Task: estimate the ML-r2SCAN result for amorphous Si93I7 oxynitride with 36% N (remark: a learned potential made the glass).
Answer: formation energy -2.09 eV/atom

Task: estimate the ML-r2SCAN result for amorphous Si69Y22Ti9 oxynitride with 12% N (remark: a learned potential made the glass).
Answer: formation energy -2.87 eV/atom

Task: estimate the ML-r2SCAN result for non-crystalline Si0.59Y0.26Sc0.15O1.24N0.37 (remark: a learned potential made the glass).
Answer: formation energy -2.80 eV/atom

Task: estimate the ML-r2SCAN result for amorphous As86Ru14 oxide (remark: a learned potential made the glass).
Answer: formation energy -1.73 eV/atom

Task: estimate the ML-r²SCAN+D3 result for non-crystalline As25Ga5Ge6S43Se21 (remark: a learned potential made the glass).
Answer: formation energy -0.14 eV/atom

Task: estimate the ML-r2SCAN result for non-crystalline Al0.68Si0.32O1.087N0.382 (remark: a learned potential made the glass).
Answer: formation energy -2.50 eV/atom

Q: What does ML-r²SCAN+D3 give for non-crystalline As13Al9Se78 (remark: a learned potential made the glass)?
A: The formation energy is -0.11 eV/atom.

Task: estimate the ML-r2SCAN result for non-crystalline 30.7Al2O3-60.1MgO-9.2TiO2 (mol%) (remark: a learned potential made the glass).
Answer: formation energy -3.01 eV/atom

Task: estimate the ML-r²SCAN+D3 result for amorphous Sb11S76Te13 (remark: a learned potential made the glass).
Answer: formation energy 0.03 eV/atom

Task: estimate the ML-r²SCAN+D3 result for amorphous Ge28Sb25Se23Te24 (remark: a learned potential made the glass).
Answer: formation energy -0.02 eV/atom

Task: estimate the ML-r2SCAN result for non-crystalline 72.9SiO2-22.9MgO-4.2La2O3 (mol%) (remark: a learned potential made the glass).
Answer: formation energy -2.99 eV/atom

Q: What does ML-r²SCAN+D3 give for non-crystalline As28Si7Te65 (remark: a learned potential made the glass)?
A: The formation energy is 0.09 eV/atom.

Q: What does ML-r2SCAN give for non-crystalline 30.7Al2O3-36.6MgO-32.7SiO2 (mol%) (remark: a learned potential made the glass)?
A: The formation energy is -3.01 eV/atom.

Q: What does ML-r2SCAN give for non-crystalline 89.5SiO2-10.5Ta2O5 (mol%) (remark: a learned potential made the glass)?
A: The formation energy is -2.92 eV/atom.

Q: What does ML-r²SCAN+D3 give for non-crystalline Ga6Ge4S62Se28 (remark: a learned potential made the glass)?
A: The formation energy is -0.03 eV/atom.

Q: What does ML-r2SCAN give for non-crystalline Si0.85Al0.15O1.676N0.166 (remark: a learned potential made the glass)?
A: The formation energy is -2.72 eV/atom.

Task: estimate the ML-r²SCAN+D3 result for non-crystalline Ge26Si26Te38Sb10 (remark: a learned potential made the glass).
Answer: formation energy 0.07 eV/atom

Q: What does ML-r2SCAN give for amorphous Si78Al14La8 oxide (remark: a learned potential made the glass)?
A: The formation energy is -3.00 eV/atom.

Q: What does ML-r²SCAN+D3 give for non-crystalline Ga31Sb17Si17Se22Te13 (remark: a learned potential made the glass)?
A: The formation energy is -0.20 eV/atom.

Task: estimate the ML-r2SCAN result for non-crystalline 74.2SiO2-19.5Al2O3-6.3Sc2O3 (mol%) (remark: a learned potential made the glass).
Answer: formation energy -3.03 eV/atom

Q: What does ML-r2SCAN give for non-crystalline 70.1SiO2-15.6La2O3-14.3Sc2O3 (mol%) (remark: a learned potential made the glass)?
A: The formation energy is -3.30 eV/atom.

Q: What does ML-r²SCAN+D3 give for non-crystalline Sb26Ge6Te68 (remark: a learned potential made the glass)?
A: The formation energy is 0.02 eV/atom.

Task: estimate the ML-r2SCAN result for non-crystalline 73.4SiO2-20.9Al2O3-5.7Y2O3 (mol%) (remark: a learned potential made the glass).
Answer: formation energy -3.05 eV/atom

Q: What does ML-r²SCAN+D3 give for non-crystalline Si33Ga9Te49Se9 (remark: a learned potential made the glass)?
A: The formation energy is -0.10 eV/atom.

Task: estimate the ML-r²SCAN+D3 result for amorphous Ge25As7Te56Se12 (remark: a learned potential made the glass).
Answer: formation energy 0.03 eV/atom

Q: What does ML-r2SCAN give for non-crystalline Si0.74La0.2Ti0.06O1.222N0.452 (remark: a learned potential made the glass)?
A: The formation energy is -2.54 eV/atom.

Q: What does ML-r²SCAN+D3 give for non-crystalline Y13Sb10Se73Te4 (remark: a learned potential made the glass)?
A: The formation energy is -0.34 eV/atom.

Q: What does ML-r2SCAN give for non-crystalline 48.1Al2O3-28.1MgO-23.7SiO2 (mol%) (remark: a learned potential made the glass)?
A: The formation energy is -3.05 eV/atom.

Q: What does ML-r²SCAN+D3 give for non-crystalline Te23Si8Se69 (remark: a learned potential made the glass)?
A: The formation energy is -0.03 eV/atom.

Task: estimate the ML-r2SCAN result for non-crystalline Si0.78Sc0.22O1.725N0.11 (remark: a learned potential made the glass).
Answer: formation energy -2.92 eV/atom

Task: estimate the ML-r2SCAN result for non-crystalline Si0.81Mg0.19O1.316N0.329 (remark: a learned potential made the glass).
Answer: formation energy -2.48 eV/atom

Q: What does ML-r²SCAN+D3 give for non-crystalline Ge64Se36 (remark: a learned potential made the glass)?
A: The formation energy is -0.05 eV/atom.